ML-r²SCAN+rVV10 gives the (001) surface plane of Sr3Au2Sb4 (strontium gold antimonide) in C2/m, monoclinic a surface formation energy of 0.59 J/m2.
ML-r2SCAN gives the (103) surface plane of As3Hf3N7SiZn7 in P4/nmm, tetragonal an ionization potential of 4.13 eV.
ML-r2SCAN gives a LaSn3 contact on SiGe(110) an interfacial energy γ of 0.49 J/m2.
ML-r²SCAN+rVV10 predicts that the O-terminated PdCoO2(0001)–Pb(111) interface (remark: this method failed a lab check) has a work of interfacial separation per unit area of 2.10 J/m2.